ML estimates (not calculations).

Compound	Space group	Theory	Largest longitudinal d [pC/N]
tetragonal ordered Mg<sub>0.25</sub>Hg<sub>0.25</sub>Cd<sub>0.5</sub>S	I-42m	ML-DFT (r2SCAN)	8.8
monoclinic Na<sub>5</sub>AuF<sub>4</sub>	Cm	ML-DFT (r2SCAN)	5.4
cubic ordered GaSb<sub>0.75</sub>P<sub>0.25</sub>	P-43m	ML-r²SCAN+rVV10 and r²SCAN	2.8
orthorhombic LaNbRh<sub>2</sub>Bi<sub>2</sub>	Pmn2<sub>1</sub>	ML-DFT (r2SCAN)	8.4
trigonal Sr<sub>3</sub>HfTiGeO<sub>9</sub>	P3m1	ML-DFT (r2SCAN)	7.3
RaCa21Mg7GeO31	P1	ML-DFT (r2SCAN)	3.7
YAl3(BO3)4	R32	ML-DFT (r2SCAN)	5.8
tetragonal MgAl<sub>2</sub>Te<sub>4</sub>	I-4	ML-r²SCAN+rVV10 and r²SCAN	2.9
orthorhombic Ca<sub>2</sub>Te<sub>3</sub>P<sub>3</sub>Rh<sub>5</sub>Se<sub>2</sub>	Pca2<sub>1</sub>	ML-DFT (r2SCAN)	4.6
tetragonal Al<sub>3</sub>VGa<sub>4</sub>B<sub>4</sub>O<sub>18</sub>	I-4	ML-r²SCAN+U and HSE06	1.1
BiMgO3	R3	ML-r²SCAN+U and HSE06	5.2
orthorhombic Ag<sub>2</sub>GeSe<sub>2</sub>Te	Cmc2<sub>1</sub>	ML-r²SCAN+rVV10 and r²SCAN	5.0